Values estimated by a neural network for possibly hypothetical materials (not first-principles results):

rock-salt MgO(100) grown on trigonal La2O3(0001) was studied in ML-r2SCAN+rVV10 with HSE06 band edges, where its valence band lineup (MgO measured from La2O3) equals 0.05 eV.

CuCa2(PO4)2 (P-1) was studied in ML-r2SCAN+U, where its modulus of elasticity in shear equals 34.7 GPa.